A fitted model's guesses for known or invented materials (not simulated directly)

According to ML-DFT-HSE06, Tm2O3 (thulium oxide) in Ia-3 (remark: 4f levels left out) has a predicted E_gap of 5.62 eV.

According to ML-GW (G₀W₀@r²SCAN), SrPtO3 in P63cm has a predicted E_gap of 3.88 eV.

At the ML-DD-RSH-CAM with spin-orbit coupling level, CaO3 in Aea2 shows a predicted E_gap of 7.25 eV.

At the ML-DFT-HSE06 level, CaNi3AgB in P6/mmm shows a predicted E_gap of 0.00 eV.

According to ML-DFT-HSE06, Ag3Bi6S9BrCl2 in P21/m has a predicted E_gap of 1.63 eV.

According to ML-DFT-HSE06, KWH2Cl8 in P-1 has a predicted E_gap of 1.52 eV.

According to ML-DFT-HSE06, Ni2BiS3 in P-1 has a predicted E_gap of 0.43 eV.

According to ML-PBE0, SrCdW2O8 in C2/m has a predicted E_gap of 6.36 eV.